Estimates, from a fitted model

Columns: ML-estimated band gap [eV]; ML-estimated α_L [10⁻⁶ K⁻¹]; ML-estimated thermal conductivity [W/mK]; ML-estimated volume per atom V₀ [Å³]; ML-estimated melting point [K]
TiSi0.7Ge0.3O4, 3.63 6.3 3.40 11.3 1600
CuIn0.42Ga0.58S2, 1.94 9 3.80 19.8 1400
Na0.95Zr0.05CeS3, 2.02 15 1.33 24 1200
TlH₄FO₂, 4.70 26 0.95 11.6 440
TlBiSe3, 0.66 15 0.50 28 800
BaTi2TeO8, 3.21 7.6 1.83 13.7 1600
PrRbK₂Cl₆ (C2/c, monoclinic), 6.11 32 0.82 32 950
Sc3Al(PbO4)3, 2.94 8.0 2.58 12.2 1700
La₂P₅H₇C₄O₁₄, 6.91 15 2.55 12.1 820
Nb₃KB₄O₁₂, 2.29 11 3.50 12.0 1500
LiP₀.₆Ru₀.₄, 1.14 18 7.2 13.8 1300
Bi₂BAs₃Se₁₂, 1.13 18 0.64 26 740
K₂ZrSi₁.₅Ge₁.₅O₉, 5.63 9 2.16 14.1 1600
Ba₂Sn₀.₀₁Ge₀.₉₉, 0.58 19 0.61 39 1300
La2Si0.75Ge1.25Se7, 1.81 12 0.77 27 1300
SnAgSmS₄, 1.62 10 0.92 23 1300
Mn₀.₁₅Zn₀.₈₅GeN₂, 2.83 4.1 14.3 11.8 1700
ordered Mg₀.₄Cd₀.₆Te₀.₈Se₀.₂, 2.17 5.2 1.49 32 1300
CuTa₆Br₂O₂₁, 2.71 6.4 2.34 14.0 1400
Ga₁.₅Cu₀.₂₁S₂.₇₉, 2.49 9 3.23 21 1300
SrCaSiSe₄, 3.07 15 1.03 27 1400
Sb13S17Br3, 1.67 21 0.94 25 820
Ba₂NiS₆H₆, 2.51 18 1.48 17.8 890
Ce₀.₀₁Gd₀.₉₉Cu₃S₃, 1.64 13 0.99 17.6 1400
LiTaMo2O7, 1.21 9 3.51 10.9 1600
Zn₅HgS₆, 2.56 6.7 2.20 21 1600
Cs3Sb0.7Bi1.3Cl9, 2.85 34 0.300 33 910
BiSe₂, 0.72 15 1.05 27 930
Pr₃PS₅Br₂ (Cc, monoclinic), 2.69 15 0.86 25 1300
Re₃LuAsPO₁₇, 3.69 9 2.44 15.0 1100
V₀.₀₁Ta₀.₉₉AgTe₂O₇, 3.35 11 1.22 14.4 1200
BeSb₂, 0.66 8 12.2 25 1000